According to ML-DFT-r2SCAN, SrTiAuF (space group P4/nmm) has a colour parameter L* of 71.

According to ML-DFT-r2SCAN, Ti$_{4}$GaTe$_{3}$ (space group P4/mmm) has a colour parameter L* of 71.

According to ML-DFT-r2SCAN, Cr$_{5}$InBi (space group P4/mmm) has a colour parameter L* of 75.

According to ML-DFT-r2SCAN, Ti$_{4}$Zn$_{3}$GaSi$_{3}$Ni (space group P1) has a colour parameter L* of 75.

At the ML-DFT-r2SCAN level, Sr$_{2}$PdAu$_{4}$Re$_{3}$ (space group I$\bar{4}$m2) shows a colour parameter L* of 77.

At the ML-DFT-r2SCAN level, Sc$_{6}$RhIn$_{3}$ (space group P2$_{1}$/m) shows a colour parameter L* of 75.

According to ML-r2SCAN+rVV10, YLuIn$_{2}$P$_{3}$ (space group Amm2) has a colour parameter L* of 70.

According to ML-DFT-r2SCAN, Li$_{3}$Cu$_{6}$Te$_{4}$Se$_{2}$ (space group R$\bar{3}$c) has a colour parameter L* of 47.

According to ML-DFT-r2SCAN, Sr2Ni3CuGe4 (space group C2/m) has a colour parameter L* of 77.

According to ML-DFT-r2SCAN, RhPt$_{2}$In$_{3}$ (space group P4/mmm) has a colour parameter L* of 74.

At the ML-DFT-r2SCAN level, Y$_{2}$RhAuGa$_{4}$ (space group Amm2) shows a colour parameter L* of 77.

At the ML-DFT-r2SCAN level, Mn$_{3}$Pt$_{2}$Si (space group P$\bar{3}$m1) shows a colour parameter L* of 75.

At the ML-DFT-r2SCAN level, BaLaGaAl (space group F$\bar{4}$3m) shows a colour parameter L* of 84.

According to ML-DFT-r2SCAN, SrZn$_{2}$Sn$_{2}$ (space group I4/mmm) has a colour parameter L* of 81.

According to ML-DFT-r2SCAN, ordered Ti$_{0.25}$Hf$_{0.75}$ (space group P2$_{1}$/m) has a colour parameter L* of 80.

According to ML-DFT-r2SCAN, La$_{2}$Co$_{3}$IrGe$_{4}$ (space group P$\bar{4}$m2) has a colour parameter L* of 73.